A neutral Al vacancy in Sc7Al7Cr7Re6Pd7 (Amm2) (Al-rich) was studied in ML-DFT (PBEsol), where its defect formation energy equals 2.95 eV.

hexagonal CdSe(10-10) with an AgAlS2(103) overlayer was studied in ML-r²SCAN+rVV10 with HSE06 band edges, where its valence offset (film less substrate) equals -0.39 eV.